Estimated by a model fitted to DFT

| Crystal | Theory | Remark | Work of separation [J/m2] |
|---|---|---|---|
| P63/mmc AuSn(0001) on P21/c MoO2(010) | surrogate r²SCAN+rVV10 | - | 0.8 |
| cubic Ba3SnO(110) grown on cubic Ho2O3(110) | surrogate r²SCAN+rVV10 | this method failed a lab check: work of separation | 1.2 |
| monoclinic AlNbO4(20-1) grown on cubic RbI(100) | surrogate r²SCAN+rVV10 | - | 0.2 |
| cubic YSe(100) grown on tetragonal AlInP2(001) [zincblende (100)] | surrogate r²SCAN+rVV10 | this method failed a lab check: work of separation | 1.1 |
| hexagonal C(0001) grown on orthorhombic ScGe(010) | surrogate r²SCAN+rVV10 | - | 0.5 |
| P63/mmc Ru(0001) on P4mm BaTiO3(210) | surrogate r²SCAN+rVV10 | this method failed a lab check: work of separation | 1.6 |
| tetragonal V3B2(100) grown on hexagonal NbAu2(11-20) | surrogate r²SCAN+rVV10 | - | 4.5 |
| cubic Nb(110) grown on hexagonal Co(10-11) | surrogate r²SCAN+rVV10 | - | 4.7 |
| cubic Pd16S7(110) grown on cubic YNiSb(110) | surrogate r²SCAN+rVV10 | this method failed a lab check: work of separation | 2.8 |
| cubic Ar(110) grown on cubic InP(110) | surrogate r²SCAN+rVV10 | - | 0.1 |
| tetragonal TiAl3(101) grown on trigonal BaMg2Bi2(10-11) | surrogate r²SCAN+rVV10 | this method failed a lab check: work of separation | 1.3 |
| cubic Rh2P(100) grown on cubic CdTe(110) | surrogate r²SCAN+rVV10 | this method failed a lab check: work of separation | 2.4 |
| Pb(001) bonded to TaC(110) (rock salt type) | surrogate r²SCAN+rVV10 | this method has passed no lab check, and failed one on pairs that react | 2.1 |
| orthorhombic SrCaSi(100) grown on rhombohedral ZnTiO3(0001) | surrogate r²SCAN+rVV10 | - | 2.2 |
| rhombohedral Ni3C(01-12) grown on orthorhombic Ca2GeO4(100) | surrogate r²SCAN+rVV10 | this method failed a lab check: work of separation | 1.2 |
| cubic GaP(110) grown on cubic KF(100) | surrogate r²SCAN+rVV10 | - | 0.3 |
| orthorhombic CoAsS(010) grown on tetragonal InGaP2(112) [zincblende (110)] | surrogate r²SCAN+rVV10 | - | 1 |
| Pm-3m CoAl(110) on Pna21 BiInO3(110) | surrogate r²SCAN+rVV10 | this method failed a lab check: work of separation | 1.5 |
| orthorhombic IrSi(101) grown on tetragonal Ti4O5(100) | surrogate r²SCAN+rVV10 | - | 3 |
| tetragonal In(101) grown on rhombohedral Zr3O(0001) | surrogate r²SCAN+rVV10 | - | 2.9 |
| trigonal MgCl2(0001) grown on cubic Rb2SnCl6(111) | surrogate r²SCAN+rVV10 | - | 0.2 |
| cubic CoAl(100) grown on cubic CaSe(100) | surrogate r²SCAN+rVV10 | this method failed a lab check: work of separation | 2.1 |
| tetragonal Gd2BiO2(101) grown on tetragonal NbIr(110) | surrogate r²SCAN+rVV10 | - | 2.6 |
| cubic Nb3Au(110) grown on cubic NdMg2(111) | surrogate r²SCAN+rVV10 | - | 3 |
| rhombohedral Ga2O3(0001) grown on hexagonal BaAl2O4(0001) | surrogate r²SCAN+rVV10 | - | 2.3 |
| hexagonal Ru(0001) grown on rhombohedral FeBO3(0001) | surrogate r²SCAN+rVV10 | this method failed a lab check: work of separation | 1.7 |
| cubic CoAl(111) grown on hexagonal NbN(10-10) | surrogate r²SCAN+rVV10 | - | 3.3 |
| Fm-3m Th(100) on P63/mmc SrCuAs(0001) | surrogate r²SCAN+rVV10 | this method failed a lab check: work of separation | 1.1 |
| cubic ScPt3(100) grown on tetragonal SrS2(112) | surrogate r²SCAN+rVV10 | this method failed a lab check: work of separation | 1.9 |
| orthorhombic LaInO3(100) grown on orthorhombic Sr2Ta2O7(010) | surrogate r²SCAN+rVV10 | - | 1.2 |
| C2/c Ta6S(100) on P3221 SiO2(10-10) | surrogate r²SCAN+rVV10 | this method failed a lab check: work of separation | 3 |
| Pm-3m Ni3Ge(111) on I4/mmm Hf3Te2(001) | surrogate r²SCAN+rVV10 | - | 1 |